Estimates, from a fitted model

For each compound: ML-estimated volume per atom [Å³]; ML-estimated Debye temperature [kelvin]; ML-estimated shear modulus [GPa]; ML-estimated elastic modulus [GPa]; ML-estimated formation enthalpy [eV/atom]
Cs3Ge4Rh | 34.3 150 10.5 27.4 -0.36
MnTaC | 11.47 470 139 343 -0.43
GaSeCl7 | 28.8 150 5.2 13.5 -0.83
Sr3Sn2As4 | 29.0 240 26.8 66 -0.88
IRuC6N4O | 20.0 180 6.3 16.0 0.22
AsAgN2O8 | 13.06 220 9.4 25.0 -0.40
TeP2O16C6Br2 | 15.89 250 10.3 25.4 -1.39
KRb2VS4 | 30.2 180 7.7 19.4 -1.29
BaZnPbWO6 | 13.61 300 51 130 -2.22
TaIn3Si3Tl6S16 | 25.8 180 13.3 33.9 -0.73
Ca7H12I2 | 15.08 380 28.1 67 -0.84
FeSnS | 17.11 350 55 137 -0.38
Bi3Cu (space group Pm-3m, cubic) | 27.2 120 12.4 35.3 0.06
HoCoAsF | 15.11 300 51 130 -2.05
PH6Au0.95Cu0.05C2S2O2 | 13.04 210 6.4 16.4 -0.42
K3TaI3F17 | 17.34 180 8.5 21.8 -2.29